Rough figures, taken from calculations and perturbed at random

corundum (Al2O3), one Zr atom in place of a host Al atom directly beside a single Ca atom replacing Al by approximate HSE06 -> transition level above valence band (+1/0) 0.85 eV
wurtzite GaN [P63mc], Ca on Ga's site next to Mn on Ga's site by approximate HSE06 -> +1/0 charge-state transition energy above the VBM 1.07 eV